Surrogate-model predictions

Y replacing a Ga atom paired with a vacancy on the N site in wurtzite GaN (P63mc) was studied in surrogate HSE06, where its binding energy (positive if they attract) (Y_Ga(0) + v_N(+2) → Y_Ga–v_N(+2)) equals 0.56 eV.